Estimates from a network trained on simulations for materials that may not exist (not calculations):

When tetragonal MgAg₁₂In₃ (P4/mmm) is calculated with ML-DFT (r2SCAN), the predicted band gap is 0.00 eV. We ran ML-r2SCAN+rVV10 on monoclinic Cd₄SiTe₆ (Cc) and found that its mean electron effective mass is 0.158 electron masses. We ran ML-DFT (r2SCAN) on a (112̄2)-oriented surface of hexagonal SrWB₄ (P6/mmm) and found that its surface energy is 1.36 J/m². We ran ML-HSE06 + SOC on the ZnCdSe (Zn content 31.25%)–AlGaAs (Al content 12.5%) heterointerface on a (001) AlAs substrate (remark: this method failed a lab check) and found that its electron barrier from the first layer into the second is 0.53 eV. We ran ML-DFT (r2SCAN) on the (20-25) surface of V2Cu3Ga (R-3m) and found that its work function is 4.22 eV. We ran ML-r2SCAN+rVV10 on monoclinic Sc₅Nb₅Sb₂Te₃ (C2/m) and found that its plasma frequency is 2.26 eV. When rhombohedral Ni₂InSn₂Sb (R3̄m) is calculated with ML-DFT (r2SCAN), the bulk modulus is 92 GPa. We ran an ML model of a dielectric-dependent hybrid + SOC on the SrHfO₃–La₀.₅Bi₀.₅Al₀.₂₅In₀.₇₅O₃ heterointerface on a (001) SrZrO₃ substrate (remark: this method failed a lab check) and found that its hole barrier from the first layer into the second is -1.10 eV.